Values estimated by a neural network for known or invented materials.

At the ML-r2SCAN level, Al$_5$Co$_2$Y (space group I4/mmm) shows an imaginary dielectric function ε$_2$ (interband only) at 0.5 eV of 51.